Machine-learning estimates, not calculations

We ran ML-estimated r2SCAN on O_As with a neighbouring V_As with charge +2 in GaAs (zinc-blende) and found that its migration enthalpy is 2.55 eV.

When Ag interstitial [+2] in Sc2O3 (space group Ia-3) (bixbyite) is calculated with surrogate r2SCAN, the migration barrier is 1.48 eV.

When migration of interstitial Sc in TiO2 (space group P42/mnm) (rutile, charge +3) is calculated with ML-estimated HSE06, the migration enthalpy is 0.76 eV.

We ran surrogate r2SCAN on Zn interstitial in charge state +1 in SiO2 (space group P3221) (α-quartz) and found that its diffusion barrier is 0.11 eV.

When interstitial Ga atoms in the +1 charge state in In2O3 (space group Ia-3) (bixbyite) is calculated with ML-r2SCAN, the activation energy for migration is 1.08 eV.

When the interstitial Sn atom carrying total charge 0 in GaSb (space group F-43m) (zinc-blende) is calculated with estimated r2SCAN, the energy barrier for diffusion (excluding formation) is 0.75 eV.

We ran estimated HSE06 on S(i) in the +2 charge state in WSe2 (space group P63/mmc) (bulk 2H) and found that its migration barrier is 1.14 eV.

We ran surrogate r2SCAN on Se substituting Te and migrating via a Te vacancy [+1] in ZnTe (space group F-43m) (zinc-blende) and found that its long-range migration barrier is 1.76 eV.